Neural-network predictions for known or invented materials (not calculations):

When Ba2La10O17 in P-1 is calculated with ML-DFT (r2SCAN), the m_h* is 5.9 mₑ.

We ran ML-DFT (r2SCAN) on Sr7ScAs7O26 in P2_1 and found that its m_h* is 22.0 mₑ.